Surrogate-model predictions

{"compound": "orthorhombic Ti6Ge5(010)/hexagonal Tb(0001) interface", "method": "ML-predicted r2SCAN+rVV10", "work of separation [J/m²]": 3}
{"compound": "monoclinic ZrS3(001)/tetragonal InGaAs2(100) [zincblende (110)] interface", "method": "ML-predicted r2SCAN+rVV10", "work of separation [J/m²]": 0.3}
{"compound": "P4/mcc NbTe4(110) on I4/mmm Ba2PbO4(110)", "method": "ML-predicted r2SCAN+rVV10", "remark": "this method failed a lab check: work of separation", "work of separation [J/m²]": 0.4}
{"compound": "P-6m2 NbN(10-10) on F-43m GaSb(111)A", "method": "ML-predicted r2SCAN+rVV10", "remark": "this method failed a lab check: work of separation", "work of separation [J/m²]": 0.8}